C14H14Br2N4Zn (P2/c, no. 13) by ML-r²SCAN+rVV10 => E_coh (SOC) 4.80 eV atom⁻¹
PdZn3 (Pmmn) by ML-DFT-r2SCAN => ρλ along the most favorable axis 7.5 ×10⁻¹⁶ Ω m²
AlScWO6 (P2) by ML-r²SCAN+U and HSE06 => largest longitudinal piezoelectric stress constant 0.89 C/m²
Gd3O4Cl (Cmcm, no. 63) by ML-r²SCAN shifted to the HSE06 gap => Vd 43.1
CuZn2MgS4 (P-1), Mg vacancy by ML-r²SCAN with HSE06 band edges (remark: further charges may be stable) => acceptor level (0/−1) below Ec 1.18 eV
PbAc2S4 (I-42d, no. 122) by ML-r²SCAN+rVV10 and r²SCAN => total infrared intensity 3785 km/mol
FrCs3K2I4Br2 (Cc, no. 9) by ML-r²SCAN+rVV10 shifted to the HSE06 gap => long-wavelength Δn 0.0051
Ag8CoO6 (P63cm, no. 185) by ML-r²SCAN+U => estimated aV (lowest direct gap) 0.05 eV
Y4Mg5Nb3Al2Mo3 (Pmc21, no. 26) by ML-DFT-r2SCAN => colour parameter L* 80.7
Y6CrSe3S2 (C2/m, no. 12) by ML-DFT-r2SCAN => cohesive energy 5.25 eV atom⁻¹
C20H24BrFO3 (P1) by ML-r²SCAN+rVV10 => cohesive energy 4.75 eV atom⁻¹
La2Ga3Ru2 (C2/m) by ML-DFT-r2SCAN => interband contribution to ε2 at 1.25 eV 28.5
La4ScIn5 (P4/mmm) by ML-DFT-r2SCAN => interband contribution to ε2 at 0.5 eV 37.2
Sr3Ca7Ge4 (C2/m, no. 12) by ML-DFT-r2SCAN => ρλ along the most favorable axis 100 ×10⁻¹⁶ Ω m²
Pt2TiB2 (I4/mmm, no. 139) by ML-DFT-r2SCAN => minimum unscreened ħω_p over polarizations 3.23 eV
Ta3Co6Ga2Al (Immm, no. 71) by ML-DFT-r2SCAN => ρ_calc 11.4 g cm⁻³